Rough figures, taken from calculations and perturbed at random

According to approximate HSE06, a nearest-neighbor pair of substitutional La on the Zr sublattice and La on the Zr site in monoclinic ZrO2 (remark: the host may rearrange around La_Zr–La_Zr(+2); the host may rearrange around La_Zr(+1)) has an energy gain upon La_Zr(+1) + La_Zr(+1) → La_Zr–La_Zr(+2) of 0.67 eV.
According to approximate HSE06, a complex of S replacing an O atom and a W atom occupying a Hf site in monoclinic HfO2 [P21/c] (remark: S_O–W_Hf(+8) may not be converged; the host may rearrange around S_O–W_Hf(+8); S_O(+8) may not be converged; a level of S_O–W_Hf may be missing) has a binding energy (Fermi level at the host's own trapped hole's level) of -2.85 eV.